Rough figures, taken from calculations and perturbed at random

[approximate HSE06 hybrid DFT] zinc-blende gallium phosphide (No. 216), V_P defect (remark: v_P can rearrange into a lower defect): (+/3+) defect level above the top of the valence band = -0.24 eV
[approximate HSE06 hybrid DFT] hexagonal gallium nitride, nearest-neighbor O_N–Si_Ga pair: (0/2+) defect level above the top of the valence band = 3.73 eV
[approximate HSE06 hybrid DFT] 2H-MoS2 (P63/mmc), Cl on S's site next to W on Mo's site: (0/+) defect level above the top of the valence band = 1.07 eV
[approximate HSE06 hybrid DFT] HfZrO4 (Pc), C on O's site next to Sc on Hf's site, an ordered alloy: (3-/-) defect level above the top of the valence band = 3.73 eV
[approximate HSE06 hybrid DFT] α-quartz GeO2 (P3121), Al on Ge's site next to N on O's site: (-/0) defect level above the top of the valence band = 2.94 eV
[approximate HSE06 hybrid DFT] bixbyite In2O3 (Ia-3), Zr on In's site next to interstitial O: (-/+) defect level above the top of the valence band = 2.56 eV
[approximate HSE06 hybrid DFT] monoclinic HfO2 (P21/c), Si on Hf's site next to a vacancy of O: (-/0) defect level above the top of the valence band = 5.13 eV
[approximate HSE06 hybrid DFT] diamond cubic Si (Fd-3m), Zn on Si's site next to interstitial Li (remark: at or just beyond a band edge in HSE06): (0/+) defect level above the top of the valence band = -0.23 eV
[approximate HSE06 hybrid DFT] 2H-tungsten disulfide (No. 194), nearest-neighbor Cl_S–Re_W pair: (0/+) defect level above the top of the valence band = 0.82 eV
[approximate HSE06 hybrid DFT] zirconium silicate (No. 141), nearest-neighbor F_O–F_O pair (remark: F_O–F_O(0) has rearranged away from the named sites; the host may rearrange around F_O–F_O(0); the host may rearrange around F_O–F_O(-1)): (-/0) defect level above the top of the valence band = 6.01 eV
[approximate HSE06 hybrid DFT] alpha-alumina (No. 167), nearest-neighbor Ca_Al–Cuᵢ pair: (0/+) defect level above the top of the valence band = 3.18 eV
[approximate HSE06 hybrid DFT] low quartz (silica), nearest-neighbor V_O–Hᵢ pair (remark: v_O–H_i(+3) is lower with its parts further apart; v_O–H_i(+3) may not be converged): (+/3+) defect level above the top of the valence band = 1.26 eV